1. F-43m GaAs(110) on C2/c In2Ge2O7(11-1): ML-r²SCAN+rVV10 (remark: this method failed a lab check) ideal work of separation (W_sep) 0.95 J m⁻²
2. TiSi(110) on a Ca4As2O(001) substrate: ML-r²SCAN+rVV10 (remark: this method failed a lab check) ideal work of separation (W_sep) 1.17 J m⁻²
3. Pt(111) on a ZrRu(110) substrate: ML-r²SCAN+rVV10 (remark: this method failed a lab check) ideal work of separation (W_sep) 5.18 J m⁻²
4. Bi(01-12) on a Sr2ZnN2(001) substrate: ML-r²SCAN+rVV10 (remark: this method failed a lab check) ideal work of separation (W_sep) 0.62 J m⁻²
5. R-3m PtCoO2(0001) on F-43m TmNiSb(110): ML-r²SCAN+rVV10 (remark: this method failed a lab check) ideal work of separation (W_sep) 4.74 J m⁻²
6. ThRh3(100) on a MgO(100) substrate: ML-r²SCAN+rVV10 (remark: this method failed a lab check) ideal work of separation (W_sep) 1.24 J m⁻²
7. NdAlO3(01-12) on a Gd2O3(110) substrate: ML-r²SCAN+rVV10 (remark: this method failed a lab check) ideal work of separation (W_sep) 2.25 J m⁻²
8. ZnAl2O4(110) on a LiZnN(110) substrate: ML-r²SCAN+rVV10 (remark: this method failed a lab check) ideal work of separation (W_sep) 1.93 J m⁻²
9. R-3m Y2C(0001) on Pnma YScO3(110): ML-r²SCAN+rVV10 (remark: this method failed a lab check) ideal work of separation (W_sep) 1.72 J m⁻²
10. Fm-3m KI(110) on P-3m1 La2O3(01-11), fit 2: ML-r²SCAN+rVV10 (remark: this method failed a lab check) ideal work of separation (W_sep) 0.35 J m⁻²
11. I-4 ZnIn2Se4(100) on Fd-3m Si(110), fit 3: ML-r²SCAN+rVV10 (remark: this method failed a lab check) ideal work of separation (W_sep) 1.36 J m⁻²
12. F-43m ZnS(110) on I-42m Cu2ZnSiTe4(001): ML-r²SCAN+rVV10 (remark: this method failed a lab check) ideal work of separation (W_sep) 0.33 J m⁻²
13. Pm-3n V3Si(110) on Fm-3m SrTe(100): ML-r²SCAN+rVV10 (remark: this method failed a lab check) ideal work of separation (W_sep) 1.41 J m⁻²
14. P63/mmc TaS2(0001) on P4/mmm CuAu(110), fit 4: ML-r²SCAN+rVV10 (remark: this method failed a lab check) ideal work of separation (W_sep) 1.27 J m⁻²
15. TiRu(110) on a ScPt(110) substrate, coincidence cell 3: ML-r²SCAN+rVV10 (remark: this method failed a lab check) ideal work of separation (W_sep) 3.66 J m⁻²
16. Ni3Si(111) on a CdAs2(100) substrate: ML-r²SCAN+rVV10 (remark: this method failed a lab check) ideal work of separation (W_sep) 1.87 J m⁻²
17. BaMg2As2(0001) on a Sr2Nb2O7(010) substrate: ML-r²SCAN+rVV10 (remark: this method failed a lab check) ideal work of separation (W_sep) 0.87 J m⁻²
18. Cs2Se3(010) on a RuP2(010) substrate: ML-r²SCAN+rVV10 (remark: this method failed a lab check) ideal work of separation (W_sep) 0.46 J m⁻²
19. LaMg2(111) on a Li2O(111) substrate: ML-r²SCAN+rVV10 (remark: this method failed a lab check) ideal work of separation (W_sep) 0.53 J m⁻²
20. In(001) on a TmYO3(100) [Pnma] substrate: ML-r²SCAN+rVV10 (remark: this method failed a lab check) ideal work of separation (W_sep) 0.77 J m⁻²
21. Pd2Si(11-21) on a rhombohedral BaTiO3(11-20) substrate: ML-r²SCAN+rVV10 (remark: this method failed a lab check) ideal work of separation (W_sep) 1.16 J m⁻²
22. SrSn2As2(0001) on a RbH(100) substrate: ML-r²SCAN+rVV10 (remark: this method failed a lab check) ideal work of separation (W_sep) 0.21 J m⁻²
23. PdS2(001) on a Rb2SnCl6(110) substrate: ML-r²SCAN+rVV10 (remark: this method failed a lab check) ideal work of separation (W_sep) 0.20 J m⁻²
24. tetragonal PbTiO3(100) on a BaSe(110) substrate: ML-r²SCAN+rVV10 (remark: this method failed a lab check) ideal work of separation (W_sep) 0.86 J m⁻²